1. Ba₂Sn₃O₈ [C2/m]: ML-r²SCAN shifted to the HSE06 gap birefringence at 589 nm 0.04
2. RbAuAsOS₂ [I4mm]: ML-r²SCAN+rVV10 shifted to the HSE06 gap birefringence at 589 nm 0.8
3. Fr8OI3Cl3 [R-3m]: ML-r²SCAN+rVV10 shifted to the HSE06 gap birefringence at 589 nm 0.010
4. RbSrAcTa₂Se₂O₁₂ [P1̄]: ML-r²SCAN shifted to the HSE06 gap birefringence at 589 nm 0.10
5. Zn₄MnSi₂S₇ [Cmm2]: ML-r²SCAN shifted to the HSE06 gap birefringence at 589 nm 0.05
6. Al2GeTe2 [Amm2]: ML-r²SCAN+rVV10 shifted to the HSE06 gap birefringence at 589 nm 0.4
7. CsBiS₂O₈ [P3̄]: ML-r²SCAN shifted to the HSE06 gap+SOC birefringence at 589 nm 0.022
8. SrTiN2 [C2/c]: ML-r²SCAN shifted to the HSE06 gap birefringence at 589 nm 0.15